Compound & Space group & Theory & Result \\
\hline
Bi₂Pd & Pnnm, no. 58 & ML-r2SCAN+rVV10 & reflectivity at 450 nm 64 % \\
CrIn₂La₃Zr₃ & I4/mmm, no. 139 & ML-DFT (r2SCAN) & calculated density 6.6 g/cm³ \\
Na5Au3Hf4O12 & C2/m & ML-DFT (r2SCAN) & mean acoustic wave velocity 2.5 km s⁻¹ \\
CaCo₄₉P₁₇Zr₇ & Fmm2, no. 42 & ML-DFT (r2SCAN) & imaginary part of the interband dielectric function at 3 eV 16 \\